According to ML-r2SCAN, La₂ScAlS₆ [P2₁/c, no. 14] has an average LTC at room temperature excluding isotope scattering, from r2SCAN Boltzmann transport calculations of 2.27 W/m-K.